The numbers that follow are not calculations or measurements: all are machine-learned estimates of what the specified method would give. Some random noise has been added.

Checked the ML-predicted r2SCAN relaxed work of separation for the interface between Pt(001) and TeO2(101) (paratellurite structure) containing an amount of S equivalent to 0.41 ML (remark: not checked against measurements) and got 0.1 J/m².
When an interface holding H at an areal density of 12.3 nm^-2 between Rh(001) and CaTiO3(100) (orthorhombic perovskite structure) (remark: not checked against measurements) is treated with ML-predicted r2SCAN, the relaxed work of separation (cost per unit area of detaching the film, with the impurity on the more favourable face) is 0.3 J/m².
ML-predicted r2SCAN | Cu(001) on HfSiO4(101) (zircon structure) with Cl at 0.17 monolayer coverage where the two meet (remark: not checked against measurements) | film-substrate work of separation (including relaxation, with the impurity remaining on the surface where it is more stable) | about 0.4 J/m²
For reference, the ML-predicted r2SCAN relaxed separation work for Cu(111)/MnP-type NiGe(011) with O at 7.0 atoms per nm² between film and substrate (remark: not checked against measurements) is 1.92 J/m².
Evaluating the binding energy (separated minus paired, all defects neutral) for an extra B atom on the monolayer and a vacancy on the Se sublattice side by side in monolayer MoSe2 with ML-predicted HSE06 gives about 3.3 eV.
With the ML-predicted HSE06 functional, the pair binding energy (neutral charge states, negative if unbound) for the Pt interstitial paired with a single Bi atom replacing Si at nearest-neighbour distance in Si (Fd-3m) works out to 0.5 eV.
Property: dopant segregation energy (positive if the dopant prefers the semiconductor interior to every interface site); system: one Co atom in an interstitial position at the plane of contact between HfGe and Ge(110) (remark: an idealized interface); ML-predicted r2SCAN value: about -2.4 eV.
Here the interfacial segregation energy for a single S interstitial at the interface of Si(111) with an overlayer of Zr5Si3 (remark: an idealized interface) is given by ML-predicted r2SCAN as -5.33 eV.
In the ML-predicted r2SCAN description of the Tl/Ge(110) heterointerface hosting Se substituting for Ge (remark: an idealized interface), the energy of segregation (dopant at the optimal interface site minus dopant in the semiconductor) is about -2.2 eV.
For a system consisting of the Cr(110)/rock salt-type ZrN(110) stack with 11.3 atoms/nm² of S between the layers (remark: not checked against measurements), the ML-predicted r2SCAN interfacial work of separation is 1.6 J/m2.
